Approximate values from a learned model for real and hypothetical materials.

We ran ML-DFT (r2SCAN) on Ga4Cu3PtCa2 (space group P-4m2) and found that its plasma frequency is 5.55 eV.

We ran ML-DFT (r2SCAN) on AlRhCoZr (space group F-43m) and found that its plasma frequency is 3.36 eV.

When SrNi2As2Ru2 (space group Cmmm) is calculated with ML-DFT (r2SCAN), the plasma frequency is 3.31 eV.

We ran ML-DFT (r2SCAN) on Ba4Mg4Sc3Cd4Ge3Bi2 (space group P4/mmm) and found that its plasma frequency is 2.43 eV.

When Sc4Fe2CaSr (space group R-3m) is calculated with ML-DFT (r2SCAN), the plasma frequency is 2.18 eV.

We ran ML-DFT (r2SCAN) on AuYSi3 (space group P2/m) and found that its plasma frequency is 3.45 eV.

We ran ML-r2SCAN+rVV10 on ScY6DyNdTe4 (space group P-62m) and found that its plasma frequency is 2.08 eV.

We ran ML-DFT (r2SCAN) on Sr2Zn2Ge3Ru2Au6 (space group P-3m1) and found that its plasma frequency is 3.89 eV.

We ran ML-DFT (r2SCAN) on Zr6As5 (space group C2/m) and found that its plasma energy ħω_p (r2SCAN) is 2.61 eV.

We ran ML-DFT (r2SCAN) on Ga3Ru4Lu (space group Pmmm) and found that its plasma frequency is 4.93 eV.

When Zn3RhSc2YGe2 (space group Amm2) is calculated with ML-DFT (r2SCAN), the plasma frequency is 2.86 eV.

When In2VTi3C2 (space group P3m1) is calculated with ML-DFT (r2SCAN), the plasma frequency is 2.79 eV.

We ran ML-DFT (r2SCAN) on Au3Rh3NbSc3Y3 (space group Amm2) and found that its plasma frequency is 2.60 eV.

We ran ML-DFT (r2SCAN) on HfCo2Au (space group P4/mmm) and found that its plasma frequency is 3.05 eV.

We ran ML-DFT (r2SCAN) on Zn2CoY8 (space group C2/m) and found that its plasma frequency is 1.66 eV.

When Co3RhBi4 (space group P-3m1) is calculated with ML-r2SCAN+rVV10, the plasma frequency is 3.40 eV.

When Ba3In4 (space group Immm) is calculated with ML-DFT (r2SCAN), the plasma frequency is 2.13 eV.

When VBi3Se6 (space group R3) is calculated with ML-r2SCAN+rVV10, the plasma frequency is 0.29 eV.

We ran ML-DFT (r2SCAN) on ZnMg3Y3 (space group P21/m) and found that its plasma frequency is 2.44 eV.

We ran ML-DFT (r2SCAN) on Ag4TiZn3 (space group P4/mmm) and found that its plasma frequency is 5.35 eV.

We ran ML-DFT (r2SCAN) on In3CaPt2 (space group Pmc21) and found that its plasma frequency is 4.15 eV.

We ran ML-DFT (r2SCAN) on Fe7Al2Ta2Sc7B6 (space group Pmn21) and found that its plasma frequency is 1.45 eV.

We ran ML-DFT (r2SCAN) on Bi2NiMg4 (space group I4/mcm) and found that its plasma frequency is 3.42 eV.

When Pd4Ir4Mn4ThHf3 (space group P2/m) is calculated with ML-DFT (r2SCAN), the plasma frequency is 2.60 eV.

When In3Ba (space group Cmcm) is calculated with ML-DFT (r2SCAN), the plasma frequency is 3.63 eV.

When ZnY2As (space group Amm2) is calculated with ML-DFT (r2SCAN), the plasma frequency is 3.04 eV.

When Pb5O4 (space group F-43m) is calculated with ML-DFT (r2SCAN), the plasma frequency is 1.57 eV.

We ran ML-DFT (r2SCAN) on Sn4ZrHfYLa (space group P4mm) and found that its plasma frequency is 3.48 eV.

When PtNi2Fe4 (space group P21/m) is calculated with ML-DFT (r2SCAN), the plasma frequency is 5.26 eV.

When Sn3Fe2Mn (space group Cmmm) is calculated with ML-DFT (r2SCAN), the plasma frequency is 3.94 eV.

When HfZrTaInC2 (space group R-3m) is calculated with ML-DFT (r2SCAN), the plasma frequency is 3.31 eV.

When Ag2In3MgLa16 (space group C2/m) is calculated with ML-DFT (r2SCAN), the plasma frequency is 1.98 eV.